Q: What does ML-r2SCAN+rVV10 give for RbMn2Al2Si4O19 [Pc]?
A: The estimated band-gap energy is 0.70 eV.

Q: What does ML-r2SCAN+rVV10 give for antimony(III) sulfide [P2/c] (temperature: 300)?
A: The κ_L (avg., isotopically pure, 300 K, r2SCAN-BTE) is 1.47 W/(m·K).

Task: estimate the ML-r2SCAN on a learned potential's paths result for barium vacancy hopping in TiBa7 [P-6m2] (path: the easiest).
Answer: migration barrier 0.39 eV

Q: What does ML-r2SCAN+rVV10 give for Be2Si2SbAs2P [R3]?
A: The rigidity modulus is 60 GPa.

Q: What does ML-r2SCAN+rVV10 give for Au2ScGaSe4 [I-4]?
A: The estimated band-gap energy is 0.75 eV.

Task: estimate the ML-r2SCAN+rVV10 result for monolayer WS2 on TaC(100).
Answer: unrelaxed separation energy per unit area 0.65 J m-2

Q: What does ML-r2SCAN+rVV10 give for NaKSnTe3 [C2/m]?
A: The rigidity modulus is 7.1 GPa.

Q: What does ML-r2SCAN+rVV10 with HSE06 band edges give for P-3m1 CaCd2Sb2(0001) on P21/m ZrS3(001), fit 2?
A: The ΔE_v (CaCd2Sb2 relative to ZrS3) is 2.00 eV.

Q: What does ML-RPBE give for the (110) Cd4TeS3 surface [P-43m]?
A: The E_ads(O) from RPBE is 1.95 eV.

Q: What does ML-HSE06 give for Bi3Te7Mo8Ir [R-3m]?
A: The estimated band-gap energy is 0.00 eV.

Task: estimate the ML-r2SCAN result for the (11-22) Zr5N6 surface [P63/mcm].
Answer: workfunction 3.30 eV

Task: estimate the ML-r2SCAN result for the (11-1) ZrSc3Ta4Pd8 surface [P1].
Answer: γ_surf 1.82 J m-2

Task: estimate the ML-HSE06 result for Zn2NiWO6 [C2/m].
Answer: estimated band-gap energy 3.76 eV

Task: estimate the ML-r2SCAN+rVV10 result for glassy germanium-antimony-sulfur (9 at.% Ge, 53 at.% Sb and 38 at.% S) (remark: a learned potential made the glass).
Answer: energy of formation ΔE_f -0.07 eV per atom

Task: estimate the ML-r2SCAN+rVV10 result for the (101) surface of RbK2InSb2 [Ibam].
Answer: γ_surf 0.33 J m-2

Q: What does ML-HSE06 give for Ga2VIO7 [Pc]?
A: The electronic contribution to the dielectric constant is 4.14.